# Approximate values from a learned model for real and hypothetical materials

ML-DFT-r2SCAN run on DyGaBi (F-43m) finished: F_vib(298 K) = -65 meV atom⁻¹
ML-DFT-r2SCAN run on La2ZrO5 (Pnma) finished: below-bandgap Fresnel reflectance = 0.122